Estimated by a model fitted to DFT

We ran ML-estimated r2SCAN on Be in interstitial configuration, q = +2 in ZnSe in F-43m (zinc-blende) and found that its diffusion barrier is 0.72 eV.
We ran ML-predicted HSE06 on a nearest-neighbor pair of Zn on the Be site and substitutional As on the O sublattice in wurtzite BeO (remark: shallow levels aren't counted) and found that its transition level below conduction band (+1/0) is 6.71 eV.
When Mg on Ga's site next to interstitial Co in beta-Ga2O3 is calculated with estimated HSE06 (remark: shallow levels aren't counted), the (+2/+1) level measured from the valence band maximum is 0.32 eV.
We ran surrogate HSE06 on the nearest-neighbour pair of Zr at a site normally held by Si and Mn at a site normally held by Si in beta-Si3N4 (remark: shallow levels aren't counted) and found that its 0/-1 level, VBM-referenced is 2.04 eV.
When oxygen replacing a nitrogen atom beside a chlorine atom occupying a nitrogen site in wurtzite GaN is calculated with estimated HSE06, the binding energy of the neutral pair is 0.27 eV.
When Ba in place of one Al atom next to O replacing a N atom in w-AlN is calculated with ML-HSE06, the binding energy with the Fermi level at the conduction band's bottom is 0.94 eV.
We ran estimated HSE06 on the P_C-S_C complex in 3C-SiC and found that its neutral binding energy is -0.42 eV.
We ran surrogate HSE06 on an extra, interstitial O atom beside interstitial Fe in zinc-blende ZnS in F-43m and found that its fixed-charge binding energy for Fe_i(0) + O_i(0) → Fe_i–O_i(0) is 1.58 eV.
We ran ML-predicted HSE06 on the Ba_Si-Lu_Hf pair in zircon-type HfSiO4 (remark: shallow levels aren't counted) and found that its -2/-3 level, VBM-referenced is 3.1 eV.
When the nearest-neighbour pair of substitutional Ti on the Al site and interstitial Cu in alpha-Al2O3 in R-3c is calculated with ML-HSE06, the association energy for Ti_Al(0) + Cu_i(+1) → Ti_Al–Cu_i(+1) is 0.41 eV.
When carbon at a silicon site paired with a chlorine atom at an interstitial site in ZrSiO4 in I41/amd is calculated with ML-predicted HSE06, the pair binding energy (C_Si(0) + Cl_i(+1) → C_Si–Cl_i(+1)) is 1.43 eV.
When As_Ru + V_Ru complex in hcp Ru is calculated with ML-r2SCAN, the energy barrier for diffusion (excluding formation) is 1.95 eV.
When the Li-on-Ga substitution and In on the Ga sublattice side by side in ZB GaAs is calculated with ML-predicted HSE06 (remark: shallow levels aren't counted), the transition level above valence band (-1/-2) is 0.33 eV.
When Lu on the Hf sublattice immediately neighbouring B substituting for Hf in ferroelectric orthorhombic HfO2 is calculated with ML-predicted HSE06 (remark: shallow levels aren't counted), the E(-3/-4) − E_VBM is 5.65 eV.
When As on Si's site next to B on Si's site in α-quartz SiO2 is calculated with ML-estimated HSE06 (remark: shallow levels aren't counted), the ε(+1/0) referenced to the valence band edge is 0.73 eV.
We ran surrogate r2SCAN on the +3 state of F on the P site paired with a P vacancy in GaP in F-43m (zinc-blende) and found that its rate-limiting migration barrier is 2.41 eV.
When an extra H atom between lattice sites in the first coordination shell of substitutional Mn on the Sn site in rutile SnO2 is calculated with ML-HSE06, the fixed-charge binding energy for Mn_Sn(-1) + H_i(+1) → Mn_Sn–H_i(0) is 0.83 eV.
We ran ML-HSE06 on a complex of a Cu interstitial and interstitial N in diamond cubic Si in Fd-3m and found that its Fermi-level-dependent binding energy at the valence band's top is 0.27 eV.
When Co at an interstitial site and P on the Ge sublattice on neighbouring sites in SiGe, ordered as zinc blende (the real alloy is random) is calculated with surrogate HSE06 (remark: shallow levels aren't counted), the transition level above valence band (+2/+1) is 0.57 eV.
When La substituting for Zr with W at a site normally held by Zr as its nearest neighbour in m-ZrO2 is calculated with ML-HSE06, the energy gain upon La_Zr(-1) + W_Zr(0) → La_Zr–W_Zr(-1) is 0.18 eV.
When the 1NN complex of Li substituting for Zr with the Y-on-Zr substitution in HfZrO4 in Pc (an ordered alloy) is calculated with ML-estimated HSE06, the pair binding energy (Li_Zr(0) + Y_Zr(-1) → Li_Zr–Y_Zr(-1)) is 0.63 eV.
We ran ML-predicted HSE06 on substitutional Hf on the Ti site with a single Mn interstitial as its nearest neighbour in anatase TiO2 (remark: shallow levels aren't counted) and found that its +2/+1 charge-state transition energy above the VBM is 2.81 eV.
We ran estimated HSE06 on the nearest-neighbour pair of the Na_i defect and N at an interstitial site in alpha-CaF2 and found that its binding energy for E_F pinned at the conduction band's bottom is 0.23 eV.
When Zn migration by the vacancy mechanism in TiSi2 in Fddd (C54, on Si's site, paired with a vacancy of Si) is calculated with estimated r2SCAN, the energy barrier for diffusion (excluding formation) is 1.27 eV.
We ran estimated HSE06 on the nearest-neighbour configuration of P occupying one As site and the Co_i defect in zinc-blende BAs and found that its defect-pair binding energy for P_As(0) + Co_i(+1) → P_As–Co_i(+1) is 0.1 eV.
When the O_Sb-Sr_Ga complex in GaSb-I is calculated with surrogate HSE06, the energy lowering upon pairing, O_Sb(0) + Sr_Ga(-1) → O_Sb–Sr_Ga(-1) is 1.33 eV.
We ran surrogate r2SCAN on Cu migration by the vacancy mechanism in NiSi2 in Fm-3m (fluorite-type, on Si's site, paired with a vacancy of Si) and found that its long-range migration barrier is 1.66 eV.
When the Li-on-Sn substitution as a nearest neighbour of one Ga atom in place of a host Sn atom in alpha-SnO is calculated with ML-HSE06, the defect-pair binding energy for Ga_Sn(-1) + Li_Sn(-1) → Ga_Sn–Li_Sn(-2) is -0.17 eV.